Estimated by a model fitted to DFT

Im-3m W(110) on Pbcn FeAl3Si2(100) / surrogate r2SCAN+rVV10 / interface separation energy 3.92 J m-2
cubic InP(111)B/orthorhombic Cs2Se3(110) / surrogate r2SCAN+rVV10 / interface separation energy 0.86 J m-2
trigonal MgO2H2(0001)/hexagonal MnTe(0001) / surrogate r2SCAN+rVV10 / interface separation energy 0.22 J m-2
P-1 Fe3Al2Si3(001) on Pnma SnSe(100) / surrogate r2SCAN+rVV10 / interface separation energy 1.59 J m-2
I4/mcm CuAl2(101) on Fm-3m PbTe(111) / surrogate r2SCAN+rVV10 (remark: this method failed a lab check: work of separation) / interface separation energy 0.74 J m-2
fcc Pt(100)/rhombohedral RbTmO2(10-11) / surrogate r2SCAN+rVV10 (remark: this method failed a lab check: work of separation) / interface separation energy 0.77 J m-2
delafossite PtCoO2(0001)/AuCu3-type TmIn3(111) / surrogate r2SCAN+rVV10 / interface separation energy 4.63 J m-2
tetragonal WSi2(110)/rhombohedral Al4C3(0001) / surrogate r2SCAN+rVV10 (remark: this method failed a lab check: work of separation) / interface separation energy 1.49 J m-2
hexagonal PtSn(10-10)/cubic AlP(100) / surrogate r2SCAN+rVV10 (remark: this method failed a lab check: work of separation) / interface separation energy 1.87 J m-2
zinc-blende BeTe(110)/hexagonal CaP(10-10) / surrogate r2SCAN+rVV10 / interface separation energy 0.9 J m-2
cubic ZrIr3(100)/trigonal AgScSe2(10-12) / surrogate r2SCAN+rVV10 (remark: this method failed a lab check: work of separation) / interface separation energy 2.24 J m-2
C2 Ni5Ge3(100) on F-43m ZrCoBi(110) / surrogate r2SCAN+rVV10 (remark: this method failed a lab check: work of separation) / interface separation energy 2.83 J m-2